# Surrogate-model predictions for materials that may not exist (not calculations)

[ML-DFT (r2SCAN)] Ti10C9N (P4/m): plasma frequency = 3.93 eV
[ML-r²SCAN with HSE06 band edges] AgCuCdTiS4 (I-4), Cd vacancy (remark: further charges may be stable): (-1/0) acceptor level above the valence band = 0.27 eV
[ML-r²SCAN+rVV10] Bi0.4Ge0.3Ta0.18La0.12O1.83 glass (remark: a learned potential made the glass): modulus of elasticity in tension = 62 GPa
[ML-hybrid DFT (HSE06)] Rb2TlAl3F12 (R-3m): estimated bandgap = 6.85 eV